crystal, method, remark, work of separation [J/m²]
Ir(001) on NiGe(111) (MnP structure), ML-r2SCAN+rVV10, this method failed a lab check, 4.12
Cd(0001) bonded to MoO3(100) (molybdite structure), ML-r2SCAN+rVV10, this method failed a lab check, 0.64
Na(110) bonded to C(110) (diamond structure), ML-r2SCAN+rVV10, this method failed a lab check, 1.76
Sb(0001) bonded to SrF2(110) (fluorite structure), ML-r2SCAN+rVV10, this method failed a lab check, 0.23
Ag(001) bonded to MoC(10−11) (tungsten carbide structure), ML-r2SCAN+rVV10, this method failed a lab check, 2.33
Au(111) on ZrSi2(001) (C49 structure), ML-r2SCAN+rVV10, this method failed a lab check, 2.51
Ti(0001) on Zr-ended CaZrO3(010) (orthorhombic perovskite structure), ML-r2SCAN+rVV10, this method failed a lab check, 2.52
Re(0001) bonded to LiCl(110) (rock salt structure), ML-r2SCAN+rVV10, this method failed a lab check, 0.65
Sc(0001) bonded to CaCO3(10−14) (calcite structure), ML-r2SCAN+rVV10, this method failed a lab check, 1.33
Cd(0001) bonded to NbC(001) (rock salt structure), ML-r2SCAN+rVV10, this method failed a lab check, 1.09
Ru(0001) on MoSi-ended Mo3Si(001) (A15 structure), ML-r2SCAN+rVV10, this method failed a lab check, 4.69
Pd(001) bonded to ZnTiO3(10−14) (ilmenite structure), ML-r2SCAN+rVV10, this method failed a lab check, 1.27